Machine-learning estimates, not calculations

At the ML-estimated r2SCAN+rVV10 level, trigonal HfS₂(0001) on a rhombohedral Ca₂Pt₃O₈(0001) substrate shows a work of interfacial separation of 0.57 J/m2.